Estimates for ideal, clean interfaces

{"compound": "Imm2 Cu2SnTe3(010) on P63/mmc Ti(10-10)", "method": "ML-estimated r²SCAN+rVV10", "work of separation [J/m²]": 2.8}
{"compound": "Cmcm ZrSi2(010) deposited on P63/mmc Ti3AlC2(0001)", "method": "ML-estimated r²SCAN+rVV10", "work of separation [J/m²]": 5.2}